Surrogate-model predictions

- 4H-SiC, P on C's site next to Ti on C's site: surrogate HSE06 pair binding energy (P_C(+1) + Ti_C(0) → P_C–Ti_C(+1)) 0.01 eV
- monoclinic ZrO2 (P21/c), As_O-Cl_i complex: ML-HSE06 stabilization energy of the pair in As_O(-1) + Cl_i(0) → As_O–Cl_i(-1) 0.56 eV